{"formula": "BaSrCr2O8", "sg": "R-3", "xc": "ML-r2SCAN shifted to the HSE06 gap", "long-wavelength birefringence": 0.032}